Estimated by a model fitted to DFT

{"compound": "film of Co2MnSi(111) on Pt(110)", "method": "surrogate r2SCAN+rVV10", "ideal work of separation [J/m2]": 5.05}
{"compound": "film of Th(111) on TaTe2(20-1)", "method": "surrogate r2SCAN+rVV10", "ideal work of separation [J/m2]": 1.97}